Task: estimate the ML-r2SCAN with HSE06 band edges result for substitutional F on the Se site (F_{Se}) in Se2Si (Fm-3m) (remark: further charges may be stable).
Answer: transition level above valence band (+1/0) 1.20 eV

Task: estimate the ML-DFT-HSE06 result for an O interstitial (O_{i}) in ordered Ge0.75Si0.25O2 (P3221) (remark: further charges may be stable).
Answer: transition level above valence band (+1/0) 1.67 eV